Rough figures, taken from calculations and perturbed at random.

Using approximate DFT-r2SCAN, we find that the maximum saddle-point energy of jumps in which the solute moves for Pd migration by the vacancy mechanism in Ta (Im-3m, bcc, on Ta's site, paired with a vacancy of Ta) is 1.92 eV.
At the approximate r2SCAN+rVV10 with HSE06 band edges level, the conduction band offset (GeI₂ relative to MoTe₂) for GeI₂/MoTe₂ bilayer is 0.22 eV.
In the case of a tetragonal TiAl₃(112)/cubic AlP(110) stack (remark: this method failed a lab check: work of separation), the interfacial work of separation from approximate r2SCAN+rVV10 is about 1.89 J/m².
The approximate r2SCAN+rVV10 with HSE06 band edges functional places the conduction band offset (CsF relative to AlP) for the cubic CsF(100)/cubic AlP(110) heterointerface at about 2.76 eV.
